Estimates for ideal, clean interfaces

Q: What does surrogate r2SCAN+rVV10 give for Fm-3m CaO(100) on a Pca2<sub>1</sub> CoAsS(100) substrate?
A: The work of separation (WoS) is 0.56 J m⁻².

Q: What does surrogate r2SCAN+rVV10 give for Fm-3m K<sub>2</sub>Pt(110) on a Pbcn BiVO<sub>4</sub>(010) substrate?
A: The work of separation (WoS) is 0.78 J m⁻².

Q: What does surrogate r2SCAN+rVV10 give for Fm-3m YB<sub>12</sub>(110) on a Pm-3n W(110) substrate?
A: The work of separation (WoS) is 6.81 J m⁻².

Task: estimate the surrogate r2SCAN+rVV10 result for P6<sub>4</sub>22 TaSi<sub>2</sub>(10-10) on a Cmcm InBr(010) substrate (remark: this method failed a lab check: work of separation).
Answer: work of separation (WoS) 1.36 J m⁻²

Q: What does surrogate r2SCAN+rVV10 give for P2<sub>1</sub>/c Co<sub>2</sub>Al<sub>9</sub>(101) on a Fm-3m Cs<sub>2</sub>GeF<sub>6</sub>(111) substrate (remark: this method failed a lab check: work of separation)?
A: The work of separation (WoS) is 0.48 J m⁻².

Task: estimate the surrogate r2SCAN+rVV10 result for Pt(001) in contact with Cu<sub>2</sub>O(111) (remark: this method failed a lab check: a work of adhesion's change between two substrates).
Answer: interfacial cleavage energy 2.53 J m⁻²

Task: estimate the surrogate r2SCAN+rVV10 result for P6/mmm TiB<sub>2</sub>(10-12) on an I-43m Li<sub>3</sub>NbO<sub>4</sub>(100) substrate (remark: this method failed a lab check: work of separation).
Answer: work of separation (WoS) 1.88 J m⁻²

Task: estimate the surrogate r2SCAN+rVV10 result for Pm-3n V<sub>3</sub>Sb(110) on a Fm-3m ZrC(100) substrate.
Answer: work of separation (WoS) 3.7 J m⁻²

Task: estimate the surrogate r2SCAN+rVV10 result for Cmcm YSi(111) on a F-43m InSb(110) substrate (remark: this method failed a lab check: work of separation).
Answer: work of separation (WoS) 1.09 J m⁻²

Q: What does surrogate r2SCAN+rVV10 give for P6<sub>3</sub>/mmc Nb<sub>4</sub>AlC<sub>3</sub>(0001) on a R-3m PtCoO<sub>2</sub>(0001) substrate?
A: The work of separation (WoS) is 7.09 J m⁻².

Q: What does surrogate r2SCAN+rVV10 give for P4/nmm PaAs<sub>2</sub>(001) on an I4/mmm WSi<sub>2</sub>(001) substrate?
A: The work of separation (WoS) is 1.7 J m⁻².

Task: estimate the surrogate r2SCAN+rVV10 result for Fm-3m Th(110) on a R-3c Ni<sub>3</sub>C(01-12) substrate.
Answer: work of separation (WoS) 3.76 J m⁻²